Approximate values: calculated results with some random noise added.

System: S in place of Ge or Si at the interface of Si0.5Ge0.5 on Si(001) (1.69×10¹⁴ per cm²) (remark: the alloy is an ordered stand-in); functional: approximate DFT-HSE06; interface segregation energy with respect to a bulk-like site in Si0.5Ge0.5: -0.06 eV.
The table lists the approximate DFT-HSE06 interface segregation energy with respect to a bulk-like site in Si0.75Ge0.25 for the Si0.75Ge0.25/Si(001) heterostructure with an interfacial Ge or Si atom replaced by C (1.69 x 10^14 cm^-2) (remark: the alloy is an ordered stand-in) as about 0.0 eV.
Method: approximate DFT-HSE06; property: interface segregation energy E_seg with respect to bulk Si; structure: the Si0.75Ge0.25/Si(110) heterostructure with an interfacial Ge or Si atom replaced by C (1.19 x 10^14 cm^-2) (remark: the alloy is an ordered stand-in); value: about 0.00 eV.
The entry for Fe in place of Al or Ga at the interface of Al0.25Ga0.75As on GaAs(001) (1.56×10¹⁴ per cm²) records the approximate DFT-HSE06 interface segregation energy with respect to a bulk-like site in Al0.25Ga0.75As as 0.03 eV.
Applied to Ge in place of Al or Ga at the interface of Al0.5Ga0.5As on GaAs(001) (0.78×10¹⁴ per cm²), approximate DFT-r2SCAN gives the interface segregation energy with respect to a bulk-like site in Al0.5Ga0.5As as about 0.05 eV.
For the interface segregation energy with respect to a bulk-like site in Si0.75Ge0.25 of lead occupying germanium or silicon sites at the interface of silicon grown on (001)-oriented Si0.75Ge0.25 (1.66 x 10^14 cm^-2) (remark: the alloy is an ordered stand-in), approximate DFT-HSE06 yields -0.05 eV.
Checked the approximate DFT-HSE06 interface segregation energy with respect to a bulk-like site in InP for a substitutional Ga impurity (Al or In site) at the In0.5Al0.5As/InP(001) interface (1.43 x 10^14 cm^-2) and got -0.05 eV.
The approximate DFT-r2SCAN result for the interface segregation energy with respect to a bulk-like site in GaAs of C in place of As at the interface of Al0.25Ga0.75As on GaAs(001) (1.56×10¹⁴ per cm²) is -0.1 eV.
